Machine-learning estimates, not calculations

* orthorhombic IrSi (011) on a rhombohedral NaN₃ (01-12) substrate: ML-r2SCAN+rVV10 (remark: this method failed a lab check: work of separation) work of separation 0.89 J/m²
* Pt (111) on a NbB (111) substrate: ML-r2SCAN+rVV10 (remark: this method has passed no lab check, and failed one on pairs that react) work of separation 4.94 J/m²
* rhombohedral Sr₂NBr (0001) on a tetragonal ZrSiO₄ (100) substrate: ML-r2SCAN+rVV10 work of separation 0.27 J/m²
* tetragonal TaNi₂ (001) on a tetragonal CaCrO₄ (110) substrate: ML-r2SCAN+rVV10 (remark: this method failed a lab check: work of separation) work of separation 1.48 J/m²
* orthorhombic Ir₂Si (100) on a hexagonal NiAs (10-10) substrate: ML-r2SCAN+rVV10 work of separation 3.14 J/m²
* rhombohedral LiPb (11-20) on a TiSi₂ (021) (Cmcm) substrate: ML-r2SCAN+rVV10 work of separation 1.32 J/m²
* Im-3m W(110) on P2/c GdTaO4(010): ML-r2SCAN+rVV10 (remark: this method failed a lab check: work of separation) work of separation 1.79 J/m²
* Ta (110) on a LaGaO₃ (100) substrate: ML-r2SCAN+rVV10 (remark: this method failed a lab check: a work of adhesion's change between two substrates) work of separation 2.9 J/m²
* cubic TaN (100) on an orthorhombic YCuS₂ (100) substrate: ML-r2SCAN+rVV10 (remark: this method failed a lab check: work of separation) work of separation 0.95 J/m²
* hexagonal Os (10-10) on a cubic HoN (100) substrate: ML-r2SCAN+rVV10 (remark: this method failed a lab check: work of separation) work of separation 2.66 J/m²
* tetragonal TiAl (110) on an orthorhombic Ag₃Sn (100) substrate: ML-r2SCAN+rVV10 work of separation 2.35 J/m²
* cubic HfN (100) on a tetragonal NbGa₃ (001) substrate: ML-r2SCAN+rVV10 work of separation 2.32 J/m²
* I4/mmm WSi2(001) on P63/mmc SrAgP(10-14): ML-r2SCAN+rVV10 (remark: this method failed a lab check: work of separation) work of separation 1.66 J/m²
* cubic PdAs₂ (100) on an orthorhombic PtSi (100) substrate: ML-r2SCAN+rVV10 work of separation 2.11 J/m²
* Fm-3m DyH2(110) on Pm-3m CsCl(110): ML-r2SCAN+rVV10 (remark: this method failed a lab check: work of separation) work of separation 0.33 J/m²
* hexagonal BaAg₅ (11-21) on a cubic HoHg (100) substrate: ML-r2SCAN+rVV10 work of separation 2.19 J/m²
* tetragonal SrS₂ (001) on a hexagonal YCuO₂ (11-22) substrate: ML-r2SCAN+rVV10 work of separation 1.2 J/m²
* cubic NdB₆ (111) on a hexagonal Re (0001) substrate: ML-r2SCAN+rVV10 work of separation 3.27 J/m²
* tetragonal Pa (101) on a tetragonal Ca₂ZnN₂ (001) substrate: ML-r2SCAN+rVV10 (remark: this method failed a lab check: work of separation) work of separation 3.16 J/m²
* cubic YSb (100) on a cubic HoRh (110) substrate: ML-r2SCAN+rVV10 work of separation 1.67 J/m²
* W (100) (Im-3m) on a cubic Co₃O₄ (110) substrate: ML-r2SCAN+rVV10 (remark: this method failed a lab check: work of separation) work of separation 4.74 J/m²
* Ce (001) on a Mo₂N (001) substrate: ML-r2SCAN+rVV10 (remark: this method has passed no lab check, and failed one on pairs that react) work of separation 3.09 J/m²
* hexagonal WC (10-11) on a tetragonal K₂HgO₂ (110) substrate: ML-r2SCAN+rVV10 (remark: this method failed a lab check: work of separation) work of separation 2.99 J/m²
* P42/nmc HfO2(101) on P-3m1 Mg3Nb6O11(0001): ML-r2SCAN+rVV10 work of separation 1.52 J/m²
* tetragonal V₈N (100) on a cubic TiC (100) substrate: ML-r2SCAN+rVV10 work of separation 4.48 J/m²
* CuPd (110) on a WO₂ (111) substrate: ML-r2SCAN+rVV10 (remark: this method has passed no lab check, and failed one on pairs that react) work of separation 1.9 J/m²
* orthorhombic Cu₃Ge (100) on an orthorhombic Pd₃Te₂ (010) substrate: ML-r2SCAN+rVV10 work of separation 1.92 J/m²
* SiC (110) (F-43m) on a tetragonal HgCdTe₂ (112) [zincblende (110)] substrate: ML-r2SCAN+rVV10 work of separation 1.12 J/m²
* Al (111) on a KBr (001) substrate: ML-r2SCAN+rVV10 (remark: this method failed a lab check: a work of adhesion's change between two substrates) work of separation 0.28 J/m²
* Mo (110) on an YAlO₃ (010) substrate: ML-r2SCAN+rVV10 (remark: this method failed a lab check: a work of adhesion's change between two substrates) work of separation 2.77 J/m²
* cubic PdCu₃ (110) on an orthorhombic CuSe₂ (001) substrate: ML-r2SCAN+rVV10 work of separation 2.12 J/m²
* tetragonal AgAuF₄ (100) on a cubic KMgH₃ (100) substrate: ML-r2SCAN+rVV10 work of separation 0.93 J/m²